Neural-network predictions:

Calculations on ZnGe2F6 [Pmn2_1] with ML-r²SCAN and r²SCAN+rVV10 yield an ε(0) of 8.
With ML-r²SCAN+rVV10, we obtain for MoSi2-type TaNi2(001)/cubic GeTe(100) (remark: this method failed a lab check) a work of separation per unit area of 2.6 J/m2.
With ML-r2SCAN, we obtain for a-P–Mg–La–O (24 at.% P, 4.1 at.% Mg, 3.1 at.% La and 68.8 at.% O) (remark: a learned potential made the glass) an ε(0) of 6.1.
Calculations on F on O's site in MgGa2O4 [P4122] with ML-HSE06 (remark: further charges may be stable) yield a (0/+) thermodynamic transition level above the valence band edge of 4.7 eV.